Surrogate-model predictions

| Formula | Symmetry | Case | Theory | Result |
|---|---|---|---|---|
| cubic Y2O3 | Ia-3 | La on Y's site next to interstitial Na | ML-predicted HSE06 | E<sub>bind</sub> (isolated defects minus complex) for La<sub>Y</sub><sup>•</sup> + Na<sub>i</sub><sup>•</sup> → (La<sub>Y</sub>–Na<sub>i</sub>)<sup>••</sup> -0.13 eV |
| orthorhombic HfO<sub>2</sub> | Pca2<sub>1</sub> | Te diffusing interstitially, polar orthorhombic, net charge 0 | ML-estimated r²SCAN | migration barrier 1.19 eV |